formula; symmetry; system; functional; swap energy ΔE_swap for two nearby atoms [eV]
NbIn₆FeCuMo₄; C2, no. 5; pair of Cu_Fe and Fe_Cu antisite defects, charge: 0; ML-r²SCAN; -0.1
K₂BaBe₂F₈; R-3m, no. 166; pair of Be_Ba and Ba_Be antisite defects, charge: 0; ML-r²SCAN; 4.8